Estimated by a model fitted to DFT

crystal; symmetry; case; functional; remark; result
diamond cubic Si; Fd-3m; As on Si's site next to interstitial Li; estimated HSE06; shallow levels aren't counted; (0/2+) defect level above the top of the valence band 0.89 eV
alpha-gallium nitride; -; As(Ga)-In(Ga) pair; estimated HSE06; shallow levels aren't counted; (0/2+) defect level above the top of the valence band 2.49 eV
IGZO; P2/m; Be(Zn)-Sr(Zn) pair, alloy with ordered site occupancy; ML-predicted HSE06; shallow levels aren't counted; (+/2+) defect level above the top of the valence band 0.04 eV
tetragonal SrTiO3; I4/mcm; Cd on Sr's site next to a vacancy of Ti; ML-HSE06; shallow levels aren't counted; (0/+) defect level above the top of the valence band 0.5 eV
zircon (ZrSiO4); -; Cu(Si)-Ti(Zr) pair; ML-estimated HSE06; shallow levels aren't counted; (2-/-) defect level above the top of the valence band 2.24 eV
corundum (aluminum oxide); -; Ag(Al)-K(i) pair; surrogate HSE06; shallow levels aren't counted; (0/+) defect level above the top of the valence band 0.99 eV
hexagonal lanthana; -; In(La)-V(O) pair; surrogate HSE06; shallow levels aren't counted; (2-/0) defect level above the top of the valence band 4.71 eV
BN; F-43m; As on B's site next to Ca on B's site; ML-predicted HSE06; shallow levels aren't counted; (-/+) defect level above the top of the valence band 4.31 eV
bixbyite indium(III) oxide; -; Cu(i)-Ni(i) pair; estimated HSE06; shallow levels aren't counted; (3+/4+) defect level above the top of the valence band 0.74 eV
2H-WS2; P63/mmc; Mo on W's site next to Re on W's site; estimated HSE06; shallow levels aren't counted; (0/+) defect level above the top of the valence band 1.01 eV
HfO2; Pca21; Y on Hf's site next to interstitial Be; surrogate HSE06; shallow levels aren't counted; (3-/-) defect level above the top of the valence band 5.58 eV
diamond (carbon); -; Si(C)-N(i) pair; ML-HSE06; shallow levels aren't counted; acceptor ionization energy (-/0) 3.1 eV
HfZrO4; Pc; Fe on Hf's site next to Mg on Hf's site, an ordered alloy; ML-predicted HSE06; shallow levels aren't counted; (+/2+) defect level above the top of the valence band 0.5 eV
β-silicon nitride; P63/m; Lu(Si)-Ti(Si) pair; ML-estimated HSE06; shallow levels aren't counted; (2-/-) defect level above the top of the valence band 4.24 eV
monoclinic zirconium dioxide; P21/c; Ge(Zr)-In(Zr) pair; ML-estimated HSE06; shallow levels aren't counted; (+/2+) defect level above the top of the valence band 0.26 eV
α-quartz silica; -; N(i)-O(i) pair; ML-estimated HSE06; shallow levels aren't counted; (0/+) defect level above the top of the valence band 2.28 eV
4H-silicon carbide; -; S(Si)-H(i) pair; estimated HSE06; shallow levels aren't counted; (0/+) defect level above the top of the valence band 2.52 eV
hafnon (hafnium silicate); -; Zn(Si)-V(Si) pair; ML-predicted HSE06; shallow levels aren't counted; (+/2+) defect level above the top of the valence band 0.07 eV
wurtzite aluminum nitride; -; Na(Al)-H(i) pair; ML-HSE06; shallow levels aren't counted; (3-/-) defect level above the top of the valence band 4.81 eV
zinc-blende SiGe; F-43m; Ca(Ge)-Ga(Si) pair, alloy with ordered site occupancy; estimated HSE06; shallow levels aren't counted; (2-/-) defect level above the top of the valence band 0.94 eV
wurtzite zinc oxide; -; Ca(Zn)-Se(O) pair; surrogate HSE06; shallow levels aren't counted; (0/+) defect level above the top of the valence band 0.48 eV
cubic Y2O3; Ia-3; Mo on Y's site next to Te on O's site; ML-predicted HSE06; shallow levels aren't counted; (2+/3+) defect level above the top of the valence band 1.88 eV
β-gallium(III) oxide; -; Be(i)-Mn(i) pair; ML-HSE06; shallow levels aren't counted; (2+/3+) defect level above the top of the valence band 2.86 eV
rutile tin dioxide; -; Mg(Sn)-V(Sn) pair; ML-HSE06; shallow levels aren't counted; acceptor ionization energy (-/0) 1.48 eV